melt-quenched amorphous Hf94H6 (ρ = 2.313 g/cm³); ML-r²SCAN+rVV10 (remark: a learned potential made the glass); Young's modulus of elasticity: 90 GPa
melt-quenched amorphous Ge28Si28Te38Se6; ML-r²SCAN+rVV10 (remark: a learned potential made the glass); density ρ: 4.60 g/cm3
Cu2CaSi4S4 (space group No. 164), (0001)-oriented surface; ML-r²SCAN+rVV10; ionization energy: 4.81 eV
ordered Sc2Al1.5Ga1.5Rh (space group No. 164); ML-r²SCAN; ħω_p: 2.55 eV
hexagonal Y5Ge3(10-10) deposited on cubic Ta(110); ML-r²SCAN+rVV10 (remark: this method failed a lab check); work of separation: 3.23 J/m2
In0.1875Ga0.8125As0.5P0.5/In0.375Al0.625As0.9375P0.0625, (001) orientation, at the in-plane lattice constant of GaAs; ML-HSE06 + SOC (remark: this method failed a lab check); VBM of In0.1875Ga0.8125As0.5P0.5 relative to In0.375Al0.625As0.9375P0.0625: 0.01 eV
MnCo21Cu7Mo28 (space group No. 115), (201)-oriented surface; ML-RPBE; ΔE_OH* (RPBE): -0.97 eV
NaTh2B3N6 (space group No. 15); ML-HSEsol; heat of formation: -1.38 eV per atom
melt-quenched amorphous 64SiO2–36CaO (mol%); ML-r²SCAN with HSE06's shift (remark: a learned potential made the glass; this method failed a lab check); estimated Tauc-plot optical bandgap: 6.52 eV
LaMg2O2(AsO4) (space group No. 63); ML-HSE06 with spin-orbit coupling where it matters, over all directions; m_e*: 0.48 m_e
WNi4/diamond(110) interface; ML-r²SCAN with HSE06 band edges (remark: this method failed a lab check); electron Schottky barrier: 4.40 eV
Ca12Ni12Pd7Pt5 (space group No. 63); ML-r²SCAN; estimated energy gap: 0.00 eV
melt-quenched amorphous Sb6S4Te90; ML-r²SCAN+D3 (remark: a learned potential made the glass); energy of formation per atom: 0.09 eV per atom
single-layer MoTe2 in contact with Sb(0001); ML-r²SCAN+rVV10 with HSE06 band edges (remark: this method failed a lab check); electron Schottky barrier: 0.35 eV
MnNi4Zn2Al (space group No. 166); ML-r²SCAN; heat of formation: -0.35 eV per atom
Y4N2Te2S (space group No. 12), (010)-oriented surface, from the bulk band edges; ML-HSE; ionization energy: 4.01 eV
amorphous Al44Hf38La18 oxide; ML-r²SCAN+rVV10 (remark: a learned potential made the glass); Young's modulus of elasticity: 127 GPa
Pm-3m CoAl(111) on Fm-3m LaP(100); ML-r²SCAN+rVV10 with HSE06 band edges (remark: this method failed a lab check); electron Schottky barrier: -0.43 eV
La2MoO6 (space group I41/acd), La vacancy; ML-r²SCAN with HSE06 band edges (remark: further charges may be stable); (0/+) thermodynamic transition level above the valence band edge: 1.39 eV
amorphous As78In17Ga5 oxide; ML-r²SCAN+rVV10 (remark: a learned potential made the glass); density ρ: 4.50 g/cm3
In0.75Al0.25As0.125P0.875/Al0.5Ga0.5P, (001) orientation, at the in-plane lattice constant of GaAs; ML-HSE06 + SOC (remark: this method failed a lab check); VBM of In0.75Al0.25As0.125P0.875 relative to Al0.5Ga0.5P: 0.17 eV
Ni5GeSe2 (space group No. 139); ML-r²SCAN+rVV10; heat of formation: -0.31 eV per atom
PNF2 (space group No. 36), S(P) defect; an ML model of the study of a defect (r²SCAN+rVV10, against HSE06's band edges, with one trapped carrier's self-interaction removed) (remark: further charges may be stable); defect formation energy for a midgap Fermi level, minimized over the allowed atomic chemical potentials: 3.22 eV
Sc5Ge3 (space group No. 193), paired Sc-on-Ge and Ge-on-Sc antisites, charge: 0; ML-r²SCAN; formation energy of a close antisite pair: 5.01 eV
melt-quenched amorphous C63H26B11 (ρ = 1.435 g/cm³); ML-r²SCAN+rVV10 (remark: a learned potential made the glass); Young's modulus of elasticity: 75 GPa
GdNb4Ge2I3O23 (space group No. 146); ML-r²SCAN+rVV10; m_e*: 2.72 m_e
CsP2F7 (space group No. 2), (01-1)-oriented surface, from the bulk band edges; ML-HSE; ionization energy: 7.77 eV
crystalline ReVN2–a-Al2O3 interface, with 7 O/nm² at the interface; ML-r²SCAN (remark: a learned potential made the glass); unrelaxed W_sep: 2.86 J/m2
tetragonal MoB(001) deposited on Ge3O(10-11) (P-31c); ML-r²SCAN+rVV10 (remark: this method failed a lab check); work of separation: 2.00 J/m2
Zr6IrC4 (space group No. 109); ML-r²SCAN; shear modulus: 108 GPa
CuZn(110) deposited on LiF(110); ML-r²SCAN+rVV10 with HSE06 band edges; electron Schottky barrier: 5.93 eV
crystalline Pd3Ir on amorphous Al2O3; ML-r²SCAN (remark: a learned potential made the glass); unrelaxed W_sep: 1.11 J/m2